Estimates, from a fitted model

For each compound: ML-estimated coefficient of linear thermal expansion [10⁻⁶/K]; ML-estimated coefficient of thermal conductivity [W/(m K)]; ML-estimated melting point [kelvins]
ZrHf$_{0.03}$Se$_{2}$ 14 5.4 1632
In$_{4}$Fe$_{2}$O$_{9}$ 9 9.0 1931
Cd0.9Mg0.1 30 53 597
monoclinic Sc$_{2}$Sn$_{2}$O$_{7}$ (space group C2/m) 7.3 4.09 2106
ErGa3B4O12 6.6 4.91 1524
Ce$_{0.37}$Mg$_{0.63}$ 16 11.8 1039
Pr$_{3}$GaMn$_{0.924}$O$_{0.056}$S$_{0.084}$ 13 0.95 1049
Ga0.23Al0.64In0.1235C0.0065N 4.5 11.7 2160
Ti(CrO$_{4}$)$_{2}$ 12 3.23 964
K$_{2}$CaSiO$_{4}$ 16 1.95 1594
Cd$_{0.86}$Ag$_{3.14}$ 21 212 1042
K5Ge2Au 35 0.84 898
ErInO3 7.9 9.5 2348
CeMg$_{6}$S$_{9}$ 12 1.88 1512
NiTe$_{4}$H$_{6}$O$_{6}$ 19 1.74 601
HBr2 40 1.21 228
Ba$_{2}$Mg$_{4}$ZnAgP$_{5}$ 13 1.50 1529
Ni3P2 13 20.2 1380
CaSrAlY3O8 10 2.10 2119
ZrSb3O6 12 2.07 1168
cubic Mo$_{0.99}$Br$_{0.01}$ (space group Im-3m) 5.4 132 2829
monoclinic PbAl$_{2}$Si$_{2}$O$_{7.9}$S$_{0.1}$ (space group C2/c) 3.8 2.13 1584
DyFeTeO$_{6}$ 5.9 4.87 1716
Ni$_{3}$O$_{4}$ 10 10.2 1615